These notes report only estimates from a machine-learned model of what the named methods would give, not calculations or measurements. Some random noise has been added.

Estimated r2SCAN+rVV10 work of adhesion (energy per area to part the interface into relaxed surfaces, leaving the impurity where the energy is lower) for Ag(001) in contact with anti-rutile-type Ti2N(101) across an interface containing Ti at 8.2 atoms per nm² (remark: this method has passed no lab check, and failed one on pairs that react): 3.43 J/m².
Note on P on a host lattice site located at the SiGe(001)/Tm boundary (remark: an idealized interface): minimum segregation energy (interface minus semiconductor interior, at the most favourable site) with estimated r2SCAN is about -1.89 eV.
With estimated r2SCAN, the interfacial dopant segregation energy for Be occupying one Si site located at the SiGe(110)/Nb3Au2 (relaxed from COD 1510447) boundary (remark: an idealized interface) is about -1.3 eV.
The estimated HSE06 capture energy (drop in energy on adding one neutral interstitial to the neutral cluster) for an interstitial Mo atom attached to a vacancy whose nearest neighbours include three Bi in silicon is 1.6 eV.
